Machine-learning estimates, not calculations

We ran estimated r2SCAN+rVV10 on a P6_3/mmc chromium antimonide (10-10)/Pnnm chromium tetraboride (101) junction and found that its work of separation (WoS) is 2.1 J/m².
We ran estimated r2SCAN+rVV10 on a Fm-3m thorium(110)/I-42m Cu2CdSnTe4(001) junction (remark: this method failed a lab check: work of separation) and found that its work of separation (WoS) is 2.3 J/m².
We ran estimated r2SCAN+rVV10 on a Fm-3m palladium(110)/I-42d CuPN2(100) junction (remark: this method failed a lab check: work of separation) and found that its work of separation (WoS) is 3.2 J/m².
We ran estimated r2SCAN+rVV10 on strontium(001) in contact with rhombohedral trifluoride-structured aluminum fluoride (01−12) (remark: this method failed a lab check: a work of adhesion's change between two substrates) and found that its interfacial cleavage energy is 0.8 J/m².
We ran estimated r2SCAN+rVV10 on a Fm-3m zirconium carbide (100)/Pna2_1 zinc germanium nitride (010) junction (remark: this method failed a lab check: work of separation) and found that its work of separation (WoS) is 1.8 J/m².
We ran estimated r2SCAN+rVV10 on Pm-3n W(111) on I4/mmm Ba4Sb2O(001) (remark: this method failed a lab check: work of separation) and found that its work of separation (WoS) is 1.8 J/m².
When Ba(110) on Ti2N(101) (anti-rutile structure) is calculated with estimated r2SCAN+rVV10 (remark: this method has passed no lab check, and failed one on pairs that react), the interfacial cleavage energy is 1.5 J/m².
We ran estimated r2SCAN+rVV10 on Im-3m Nb(110) on R-3 Mo3Te4(10-11) and found that its work of separation (WoS) is 2.2 J/m².